Approximate values from a learned model for known or invented materials (not simulated directly)

Q: What does ML-HSE06 with spin–orbit coupling give for UCaS4 (C2/m, monoclinic)?
A: The effective mass of a hole (m*_h) is 1.32 m_0.

Q: What does ML-r²SCAN give for Er4Hf3O12 (P-1)?
A: The effective mass of a hole (m*_h) is 6.1 m_0.

Task: estimate the ML-r²SCAN result for CuScS2 (R3m, rhombohedral).
Answer: effective mass of a hole (m*_h) 0.71 m_0

Q: What does ML-r2SCAN+U+rVV10 give for Li2Co3F8 (C2/m)?
A: The effective mass of a hole (m*_h) is 13.4 m_0.

Task: estimate the ML-r2SCAN+rVV10 result for CsBaSnF5 (C2/c, monoclinic).
Answer: effective mass of a hole (m*_h) 2.68 m_0

Task: estimate the ML-r2SCAN+rVV10 result for Cs2SrCaSb2 (P-4m2, tetragonal).
Answer: effective mass of a hole (m*_h) 3.23 m_0

Task: estimate the ML-r2SCAN+rVV10 result for ScTl2Ag22Br14Cl13 (P3m1, trigonal).
Answer: effective mass of a hole (m*_h) 1.92 m_0

Q: What does ML-r2SCAN+rVV10 give for V7Zn2Ni3Se6O33 (P21/c, monoclinic)?
A: The effective mass of a hole (m*_h) is 21.3 m_0.